Estimates for ideal, clean interfaces

{"formula": "CaCd2P2(10-11)/SiO2(100) (P4_12_12) junction", "xc": "ML-r2SCAN+rVV10", "W_sep [J m⁻²]": 1.84}
{"formula": "CuGaO2(01-12)/MgSb2O6(001) junction", "xc": "ML-r2SCAN+rVV10", "W_sep [J m⁻²]": 1.17}
{"formula": "TaO2(110)/SrBi2Ta2O9(110) junction", "xc": "ML-r2SCAN+rVV10", "remark": "this method failed a lab check: work of separation", "W_sep [J m⁻²]": 1.05}
{"formula": "LaRh2(111)/BaCO3(001) junction", "xc": "ML-r2SCAN+rVV10", "remark": "this method failed a lab check: work of separation", "W_sep [J m⁻²]": 1.2}
{"formula": "ScPt3(100)/hexagonal Si3N4(10-10) junction", "xc": "ML-r2SCAN+rVV10", "remark": "this method failed a lab check: work of separation", "W_sep [J m⁻²]": 2.97}
{"formula": "BaPd(010)/Ca3BN3(110) junction", "xc": "ML-r2SCAN+rVV10", "remark": "this method failed a lab check: work of separation", "W_sep [J m⁻²]": 0.76}
{"formula": "Pbcn W2C(101) on P-3m1 SrZn2As2(0001)", "xc": "ML-r2SCAN+rVV10", "remark": "this method failed a lab check: work of separation", "W_sep [J m⁻²]": 2.33}
{"formula": "CuCl(110)/Lu2O3(110) junction", "xc": "ML-r2SCAN+rVV10", "W_sep [J m⁻²]": 1.11}
{"formula": "Mo2N(101)/RbTbSe2(10-14) junction", "xc": "ML-r2SCAN+rVV10", "remark": "this method failed a lab check: work of separation", "W_sep [J m⁻²]": 1.8}
{"formula": "Ag3PS4(100)/BAs(100) junction", "xc": "ML-r2SCAN+rVV10", "W_sep [J m⁻²]": 1.32}
{"formula": "Tl(10-10)/ZnSnF6(01-12) junction", "xc": "ML-r2SCAN+rVV10", "remark": "this method failed a lab check: work of separation", "W_sep [J m⁻²]": 0.57}
{"formula": "Rh2P(111)/V3Si(100) junction", "xc": "ML-r2SCAN+rVV10", "W_sep [J m⁻²]": 4.02}